Estimated by a model fitted to DFT

R-3m KLaO2(0001) on P63mc ZnS(10-10) [4H polytype] | ML-r2SCAN+rVV10 | interface separation energy: 0.29 J/m^2
Nb4O5(201) [P42/nmc]/Al5C3N(0001) [P63/mmc] junction | ML-r2SCAN+rVV10 (remark: this method failed a lab check: work of separation) | interface separation energy: 2.42 J/m^2
R-3 Pd20Te7(11-20) on R-3m Bi2Te3(0001) | ML-r2SCAN+rVV10 (remark: this method failed a lab check: work of separation) | interface separation energy: 0.82 J/m^2
Cmcm YGe(111) on R-3m Sb(0001) | ML-r2SCAN+rVV10 | interface separation energy: 0.78 J/m^2
AuSn(0001) [P63/mmc]/TiSi2(010) [Fddd] junction | ML-r2SCAN+rVV10 | interface separation energy: 2.34 J/m^2
P63/mmc Hf(0001) on I-42d ZnGeAs2(101) | ML-r2SCAN+rVV10 (remark: this method failed a lab check: work of separation) | interface separation energy: 2.64 J/m^2
P4/mbm Hf3Ge2(111) on Cmcm YSi(001) | ML-r2SCAN+rVV10 | interface separation energy: 2.59 J/m^2
Cu(110) [Fm-3m]/Ga(111) [Cmce] junction | ML-r2SCAN+rVV10 | interface separation energy: 2.68 J/m^2
Ge(100) [Fd-3m]/HgF2(110) [Fm-3m] junction | ML-r2SCAN+rVV10 | interface separation energy: 1.93 J/m^2
Co(0001) coating on B-terminated CuAl2-structured Ta2B(001) | ML-r2SCAN+rVV10 (remark: this method has passed no lab check, and failed one on pairs that react) | work of interfacial separation per unit area: 4.83 J/m^2
PbZrO3(001) [Pbam]/SrZrO3(100) [Pm-3m] junction | ML-r2SCAN+rVV10 | interface separation energy: 2.85 J/m^2
SrBiO3(010) [P21/c]/SiC(110) [F-43m] junction | ML-r2SCAN+rVV10 | interface separation energy: 2.85 J/m^2
C2/m CuAl(11-2) on Pnnm RuSb2(010) | ML-r2SCAN+rVV10 (remark: this method failed a lab check: work of separation) | interface separation energy: 1.64 J/m^2
ZrTe2(0001) [P-3m1]/K3Bi(0001) [P63/mmc] junction | ML-r2SCAN+rVV10 (remark: this method failed a lab check: work of separation) | interface separation energy: 0.52 J/m^2
P63/mmc Be(0001) on P42/mnm CrO2(100) | ML-r2SCAN+rVV10 | interface separation energy: 2.59 J/m^2
TaSb2(10-1) [C2/m]/Ge2Sb2Te5(0001) [P-3m1] junction | ML-r2SCAN+rVV10 (remark: this method failed a lab check: work of separation) | interface separation energy: 0.33 J/m^2